silicon zirconium hafnium scandium oxide glass (Si0.36Zr0.32Hf0.19Sc0.13O1.935) by ML-r2SCAN with HSE06's shift (remark: a learned potential made the glass; this method failed a lab check) => predicted optical gap E_opt from Tauc extrapolation 5.6 eV
silicon lanthanum oxide glass (Si0.59La0.41O1.795) by ML-r2SCAN with HSE06's shift (remark: a learned potential made the glass; this method failed a lab check) => predicted optical gap E_opt from Tauc extrapolation 6.4 eV
Al-Mg-O glass (cation ratio Al:Mg = 79:21) by ML-r2SCAN with HSE06's shift (remark: a learned potential made the glass; this method failed a lab check) => predicted optical gap E_opt from Tauc extrapolation 5.2 eV
SiCaON glass (35.9 at.% Si, 2.3 at.% Ca, 37.1 at.% O and 24.7 at.% N) by ML-r2SCAN with HSE06's shift (remark: a learned potential made the glass; this method failed a lab check) => predicted optical gap E_opt from Tauc extrapolation 5.3 eV